Estimates, from a fitted model

For each compound: ML-estimated highest zone-centre phonon frequency [cm⁻¹]; ML-estimated hardness [HV]; ML-estimated Young modulus [GPa]
SrHg2As2 (I4/mmm), 167, 140, 60
Ca3In2S6, 376, 240, 50
Sn0.32Ge0.68 (Fd-3m), 268, 506, 88
Ba3Hf2Pb2Se3S6, 324, 200, 71
Eu2BClN2, 1167, 470, 71
YErO3 (P63cm), 612, 900, 185
CsAgTc2, 296, 220, 41.8
Ba4As2PI2Cl3, 349, 170, 36.5
FeCu3S4 (I-42m), 362, 200, 58
MnSbAs, 252, 390, 98
BaCa2N2, 454, 400, 77
(NaH4)2TiOF4, 2294, 170, 34.1
KSr2Cl5 (P2_1/c), 220, 44, 29.6
Br2O5 (P2_1/c), 906, 150, 27.7
PI2.04Br0.96, 364, 64, 13.2
K2PtN2, 1042, 270, 51
CaHF (Pnma), 937, 290, 93
CaY2O4, 628, 720, 169
Rb2RhN2, 1026, 280, 39.9
CaMgF4, 503, 280, 90
Ni3H3O, 1452, 480, 140
Pb0.3Sr0.475Zr0.7Ti0.525O3, 825, 734, 168
La0.8Gd0.2F0.92I2 (P6_3/mmc), 307, 160, 31.1
TiTeO5, 897, 900, 196
YSi3, 402, 637, 134
Ga0.98Al0.02Se, 333, 170, 47.4
Dy3Zn3CrPd3, 231, 440, 90
NaMnC2, 1210, 761, 121
Zn2As1.54P0.46O7, 1105, 552, 98
ErCuGe0.92Si0.08, 255, 450, 145
Ba0.7Cd0.3Te, 146, 140, 42.9
In1.9Ga0.1O3, 664, 900, 175